Neural-network predictions for real and hypothetical materials

| formula | space group | system | theory | remark | result |
|---|---|---|---|---|---|
| amorphous Ge7Sb37Te23S33 (at.%) | - | - | ML-r2SCAN+rVV10 | a learned potential made the glass | E-modulus 20.6 GPa |
| V3SbP4 | Cmme | - | ML-r²SCAN | - | bulk modulus K 118 GPa |
| Rh3In3Ga | R-3m | (10-17) surface | ML-r²SCAN | - | E_surf 1.16 J/m² |
| cubic BaZrO3(110)/cubic KBr(100) junction, lattice match 2 | - | - | ML-r2SCAN+rVV10 | this method failed a lab check | interfacial work of separation 0.41 J/m² |
| interface of β-Ga1.75Al0.25O3 with β-Ga1.5In0.5O3, pseudomorphic on β-Ga2O3(001) | - | - | an ML model of a dielectric-dependent hybrid + spin-orbit coupling | this method failed a lab check | band offset CBM(second layer) − CBM(first layer) -0.53 eV |
| rock salt-type BaO(110) covered by Na(110) | - | - | ML-r2SCAN+rVV10 | this method failed a lab check | interfacial work of separation 0.71 J/m² |
| V3RbO7 | #12 | - | ML-r2SCAN, with HSE06's ε∞ | - | static dielectric constant ε0 13.0 |
| IrY3O6 | #148 | aluminum at an interstitial site | an ML model of the study of a defect (r2SCAN, against HSE06's band edges) | further charges may be stable | ΔEf of the defect at midgap under optimal growth conditions for its formation 5.07 eV |
| (110)-oriented AuFe3 surface | #225 | - | an ML model of the study of adsorption in HSE06+D4 (starting from r2SCAN's structures) | - | HSE06-D4 Ead of F -1.08 eV |
| (131)-oriented Ga4Co2FeMn surface | #12 | - | ML-RPBE | - | H2O adsorption energy (RPBE) -0.29 eV |
| Ca-ended orthorhombic perovskite-type CaSnO3(010) covered by Cd(0001) | - | - | ML-r2SCAN+rVV10 | this method failed a lab check | interfacial work of separation 0.66 J/m² |
| BeZr6Ge2 | #189 | - | ML-r²SCAN | - | bulk modulus K 117 GPa |